Surrogate-model predictions

When a nearest-neighbor pair of interstitial lithium and silver on the gallium site in wurtzite GaN (P63mc) is calculated with estimated HSE06, the binding energy (positive if they attract) (between neutral defects) is 3.16 eV.
When a single K interstitial next to B substituting for W in 2H-WSe2 is calculated with ML-estimated HSE06 (remark: shallow levels aren't counted), the transition level above valence band (-1/-2) is 0.76 eV.
We ran ML-predicted HSE06 on S occupying one Si site directly beside a single B atom replacing Si in 4H-SiC (P63mc) and found that its binding energy associated with B_Si(-1) + S_Si(+2) → B_Si–S_Si(+1) is 1.12 eV.
We ran surrogate HSE06 on Nb on Ga's site next to interstitial H in zinc-blende GaSb and found that its binding energy (Fermi level at mid-gap) is 0.3 eV.
When the V_B defect next to the Mn-on-B substitution in zinc-blende BN is calculated with ML-HSE06, the binding energy of the -2 complex is 2.26 eV.
We ran ML-HSE06 on a W_Si substitution paired with Zn substituting for Si in zircon-type ZrSiO4 (remark: shallow levels aren't counted) and found that its E(+1/0) − E_VBM is 1.03 eV.
When interstitial Ni beside interstitial Cl in bixbyite In2O3 is calculated with ML-estimated HSE06, the binding energy (positive if they attract) (Fermi level at the host's own trapped hole's level) is -0.5 eV.
When Fe on Hf's site next to interstitial F in polar orthorhombic HfO2 is calculated with estimated HSE06, the complex binding energy, Fe_Hf(+1) + F_i(0) → Fe_Hf–F_i(+1) is 0.46 eV.
We ran ML-estimated HSE06 on the Mo_Ga-Ti_Ga pair in β-Ga2O3 (remark: shallow levels aren't counted) and found that its transition level above valence band (+2/+1) is 2.76 eV.
We ran estimated HSE06 on a N_i interstitial beside P on the Si site in hafnon (HfSiO4) and found that its binding energy at E_F = the valence band's top is -1.12 eV.
We ran ML-predicted HSE06 on the Y_Si-F_i pair in alpha-quartz SiO2 (P3221) and found that its binding energy (positive if they attract) (Y_Si(-1) + F_i(-1) → Y_Si–F_i(-2)) is -0.19 eV.
When Zn on Ti moving with a neighbouring V_Ti in the -4 charge state in anatase TiO2 is calculated with estimated r2SCAN, the migration barrier is 2.25 eV.
We ran estimated HSE06 on Se on Si's site next to interstitial K in diamond cubic Si and found that its pair binding energy at total charge +3 is -0.67 eV.
When the Cu_Al-F_i pair in α-Al2O3 is calculated with surrogate HSE06, the binding energy associated with Cu_Al(0) + F_i(+1) → Cu_Al–F_i(+1) is 0.83 eV.
When Na migration by the interstitial mechanism in ZrO2 (P42/nmc) (tetragonal, charge +1) is calculated with ML-estimated HSE06, the long-range migration barrier is 1.94 eV.
When a single C atom replacing Mg as a nearest neighbour of Al at a site normally held by Mg in rock-salt MgO is calculated with surrogate HSE06 (remark: shallow levels aren't counted), the ε(-3/-4) − E_V is 6.35 eV.
When the F_P-H_i pair in zinc-blende InP (F-43m) is calculated with ML-HSE06, the complex binding energy with E_F at the valence band's top is 0.13 eV.
When As substituting for Zr in the first coordination shell of one C atom in place of a host Hf atom in Hf0.5Zr0.5O2 in hafnia's polar orthorhombic form, with Hf and Zr in alternate (001) planes is calculated with ML-HSE06, the complex binding energy with E_F at the conduction band's bottom is -0.2 eV.
We ran surrogate r2SCAN on vacancy-mediated Sr diffusion in BAs (F-43m) (zinc-blende, on B's site, paired with a vacancy of B, charge +2) and found that its migration barrier is 3.66 eV.
When P on the O sublattice immediately neighbouring a single N interstitial in hexagonal GeO2 is calculated with ML-HSE06 (remark: shallow levels aren't counted), the energy of the +4/+3 transition above the valence band top is 0.67 eV.
When vacancy-mediated Cd diffusion in AlN (P63mc) (wurtzite, on Al's site, paired with a vacancy of Al, charge -4) is calculated with ML-HSE06, the activation energy for migration is 2.43 eV.
We ran ML-HSE06 on F in place of one O atom paired with a P_O substitution in cubic Sc2O3 (Ia-3) and found that its binding energy for F_O(-1) + P_O(-1) → F_O–P_O(-2) is 0.37 eV.
We ran ML-HSE06 on a complex of Al at a Si site and substitutional Be on the Si sublattice in β-Si3N4 (remark: shallow levels aren't counted) and found that its location of ε(-1/-2) above the valence band edge is 1.47 eV.
We ran ML-estimated HSE06 on a Mo_Sn substitution beside Cu substituting for Sn in rutile SnO2 (P42/mnm) and found that its binding energy when E_F lies at the conduction band's bottom is 1.83 eV.